Hf3TiO8 (I-42m), Nb on Hf's site | ML-HSE06 (remark: further charges may be stable) | (0/-) CTL above the VBM 4.23 eV
MgCdGe2As4 (I-4, #82), niobium atom occupying a magnesium lattice site | ML-r²SCAN+rVV10 with HSE06 band edges (remark: further charges may be stable) | (0/-) CTL above the VBM 1.23 eV